{"compound": "Sr15La3Ti9Bi4O36", "space_group": "P3m1", "method": "ML-r²SCAN", "enthalpy of formation [eV atom⁻¹]": -3.10}
{"compound": "Ho26Ir27Cu", "space_group": "P-3m1", "method": "ML-r²SCAN", "enthalpy of formation [eV atom⁻¹]": -0.92}
{"compound": "Al7MnN16", "space_group": "R-3", "method": "ML-r²SCAN", "enthalpy of formation [eV atom⁻¹]": -0.55}
{"compound": "RaAg4Fe3F12", "space_group": "Im-3", "method": "ML-r²SCAN+U", "enthalpy of formation [eV atom⁻¹]": -2.18}
{"compound": "Y5Mg4Pt4", "space_group": "I4/m", "method": "ML-r²SCAN", "enthalpy of formation [eV atom⁻¹]": -0.89}
{"compound": "Pd3ScS4", "space_group": "Pm-3n", "method": "ML-r²SCAN", "enthalpy of formation [eV atom⁻¹]": -0.85}
{"compound": "Y2Zn3Mg6", "space_group": "Cmcm", "method": "ML-r²SCAN", "enthalpy of formation [eV atom⁻¹]": -0.16}
{"compound": "Ta14NbV", "space_group": "Cmmm", "method": "ML-r²SCAN", "enthalpy of formation [eV atom⁻¹]": 0.02}
{"compound": "Pr2ZnSb4", "space_group": "P-4m2", "method": "ML-r²SCAN", "enthalpy of formation [eV atom⁻¹]": -0.88}
{"compound": "AgZnIn3", "space_group": "P21/m", "method": "ML-r²SCAN", "enthalpy of formation [eV atom⁻¹]": 0.04}
{"compound": "V4Zn6NiO12", "space_group": "P-1", "method": "ML-HSE06", "enthalpy of formation [eV atom⁻¹]": -1.93}
{"compound": "Al2BiP", "space_group": "I-42d", "method": "ML-r²SCAN+rVV10", "enthalpy of formation [eV atom⁻¹]": -0.31}
{"compound": "K12Mg10ReF36", "space_group": "P21", "method": "ML-r²SCAN", "enthalpy of formation [eV atom⁻¹]": -3.40}
{"compound": "TiMoSi", "space_group": "P-62m", "method": "ML-r²SCAN", "enthalpy of formation [eV atom⁻¹]": -0.58}
{"compound": "SbTh2Br2", "space_group": "R-3m", "method": "ML-HSE06+D3", "enthalpy of formation [eV atom⁻¹]": -1.43}
{"compound": "Pb3S2Se", "space_group": "Cmcm", "method": "ML-r²SCAN", "enthalpy of formation [eV atom⁻¹]": -0.64}